Cr2NbN2 (space group C2/m), (001) surface by ML-r2SCAN+rVV10 -> surface energy 2.06 J/m²
LaCo2SnN (space group Cmcm), (111) surface by ML-r²SCAN -> surface energy 1.18 J/m²
gold germanide Au5Ge2 (space group C2/c), (100) slab by ML-r²SCAN -> surface energy 0.61 J/m²
gallium silicide GaSi (space group P63/mmc), (20-21) slab by ML-r2SCAN+rVV10 -> surface energy 0.86 J/m²
Eu7Cu2P3S5 (space group P3m1), (10-16) surface by ML-r²SCAN -> surface energy 0.70 J/m²
Ti2N2BrCl(113) (space group Pmm2) by ML-r2SCAN+rVV10 -> surface energy 0.50 J/m²
titanium molybdenum antimonide TiMoSb4 (space group Cm), (11-1) slab by ML-r²SCAN -> surface energy 0.78 J/m²
cerium nitride Ce2N3 (space group P-31m), (11-20) slab by ML-r2SCAN+rVV10 -> surface energy 1.35 J/m²
LaPd3Ir2 intermetallic (space group P6/mmm), (11-20) slab by ML-r²SCAN -> surface energy 1.68 J/m²
Pd2InW (space group Fm-3m), (110) surface by ML-r²SCAN -> surface energy 1.22 J/m²
TiSe2 (space group C2/c), (010) surface by ML-r²SCAN -> surface energy 0.26 J/m²
Ti3WIn4Sb4 (space group P4/nmm), (001) surface by ML-r²SCAN -> surface energy 0.40 J/m²